Values estimated by a neural network for materials that may not exist (not simulated directly):

With ML-r2SCAN+rVV10, we obtain for InLa3S8Tl4 (No. 12) an electron band mass of 0.49 m0. Calculations on gallium-germanium-antimony-tellurium glass (49 at.% Ga, 19 at.% Ge, 8 at.% Sb and 24 at.% Te) with ML-r2SCAN+rVV10 (remark: a learned potential made the glass) yield an elastic modulus (E) of 56 GPa. Calculations on CuRh2Zn8 (No. 71) with ML-r²SCAN yield a plasma frequency of 5.32 eV. With ML-HSE, we obtain for a Ba2InO6Os(010) slab (No. 14) (from the bulk band edges) a VBM depth below vacuum of 5.75 eV. Calculations on Sn on Tl's site in K2TlBi2F10 (Pmmm) with an ML model of the study of a defect (r2SCAN, against HSE06's band edges) (remark: further charges may be stable) yield a ΔE_f of the defect at midgap under optimal growth conditions for its formation of 0.20 eV. Calculations on Cl10Gd6Ni (No. 2) with ML-r2SCAN+rVV10 (remark: without LO-TO splitting) yield an ω_max(Γ) of 271 1/cm. With ML-r2SCAN on a learned potential's paths, we obtain for v(N) migration in C2InN2Tc4 (No. 194) (path: the easiest) a barrier height for migration of 2.80 eV. Calculations on La2Zn8Co5Ni (P4/mmm) with ML-r²SCAN yield a predicted band gap of 0.00 eV. With ML-HSE, we obtain for CrF2MgNb2O8V (No. 1) a predicted band gap of 2.43 eV. With ML-r2SCAN+rVV10 with HSE06 band edges, we obtain for monolayer Sb2Te3 on Ti(10-10) (remark: this method failed a lab check) an n-SBH of -0.06 eV. Calculations on a B2HoNbNi2(110) slab (No. 139) with ML-r²SCAN yield an E_surf of 2.27 J/m2. Calculations on Ag3Nd4Te8 (C2/m) with ML-r2SCAN+rVV10 yield a plasma frequency of 2.18 eV. Calculations on Al2Si4Ni3Sn4 (P1) with ML-r²SCAN yield a bulk modulus of 97 GPa. Calculations on Nb23.7Ga3.9Ta2.1O70.3 glass with ML-r2SCAN+rVV10 (remark: a learned potential made the glass) yield a material density of 4.42 g/cm³. With ML-r²SCAN, we obtain for Ge5NbPt7Y2 (No. 115) a plasma frequency of 2.78 eV. Calculations on Rb2S2Se3ThZn2 (No. 63) (temperature: 300) with ML-r2SCAN+rVV10 yield a mean κ_lat at 300 K with no phonon–isotope scattering (r2SCAN phonon BTE) of 1.23 W m⁻¹ K⁻¹.